# Output of a DFT surrogate for materials that may not exist

Calculations on Co12Cu2P7 (No. 174) with ML-DFT (r2SCAN) yield a N(EF) of 0.347 per eV per atom. Calculations on Mg2MnB2O6 (No. 2) with ML-r2SCAN+U shifted to the HSE06 gap yield a n∞ of 1.69. With ML-r2SCAN and r2SCAN+rVV10, we obtain for ZrOCl2 (No. 29) an electronic dipole polarizability of 9.2 Å³ per formula unit. Calculations on IrGaMo2 (No. 194) with ML-DFT (r2SCAN) yield a reflectance at 450 nm of 57.9 %. Calculations on Bi2AgCaBa2O10 (No. 14) with ML-DFT (r2SCAN) yield an energy separation between the two highest valence bands of 0.000 eV. Calculations on ZnPdSi2O6 (No. 148) (at T = 300 K) with ML-DFT (r2SCAN) yield a phonon frequency below which 90% of the heat is carried of 229 1/cm. With ML-r2SCAN+rVV10 and r2SCAN, we obtain for In3Ga4BiTe9Se3 (Cc) a highest LO frequency of the IR-active modes of 252 1/cm. Calculations on Sn2GeTe8Pb7S2 (P-1) with ML-r2SCAN+rVV10 shifted to the HSE06 gap yield an estimated blueshift of the absorption onset from the bandgap of 0.245 eV. Calculations on HgZnVO5H (No. 62) with ML-r2SCAN shifted to the HSE06 gap yield a refractive index at 589 nm of 2.11. Calculations on Al2Ni8Ba (No. 71) with ML-DFT (r2SCAN) yield an ε2 at 1.5 eV excluding the intraband (Drude) term of 28.9. With ML-DFT (r2SCAN), we obtain for Li3Ta8Ir8Ga3Sn3Ge2 (R3m) a Young's modulus E of 236 GPa. Calculations on InCuAu2 (No. 119) with ML-DFT (r2SCAN) yield a resistivity–mean free path product along the worst axis of 10.5 ×10⁻¹⁶ Ω m². Calculations on Co2MgGe (No. 63) with ML-DFT (r2SCAN) yield a spectral width of the indefinite-permittivity range of 0.000 eV. With ML-DFT (r2SCAN), we obtain for V4Mn3Ti3 (No. 229) (remark: probably metallic, and in good metals electrons carry most of the heat) a κL,min of 1.12 W/m-K. With ML-DFT (r2SCAN), we obtain for Ca6Nb2O11 (P1) an optical birefringence of 0.032. With ML-DFT (r2SCAN), we obtain for SrPSi (R-3m) a minimum unscreened plasma energy over polarizations of 1.19 eV.